Estimates, from a fitted model

# ML-estimated band gap [eV]
ScNi0.15Cu0.85Ca0.01O2 = 3.7
Zn0.17Mg0.83Ga2O4 = 5.2
Mg2Na2S3 = 4.0
BaCdCuSe3O6 = 2.7
Rb0.1La3Ag0.9SnSe7 = 1.8
Ba2Zn0.8Mg0.2As2 (Ibam, No. 72) = 1.0
Cs0.6K0.4GaSe2 (R-3m, No. 166) = 2.6
Na3Fe0.99Ru0.01Se3 = 1.3
InPrMg2Te5 = 1.2
In0.06Au1.94O3 = 1.8
HGaBr0.8Cl1.2 = 4.8
Zn4GdB3O10 (Cm, No. 8) = 4.2
K1.94Na0.06La2Sb2S9 = 2.2
Sn0.07Ge0.93Se = 1.1
K2TeS0.05Se1.95 (Cmc2_1, No. 36) = 1.4
BaGd0.95Tb0.05CuSe3 = 1.9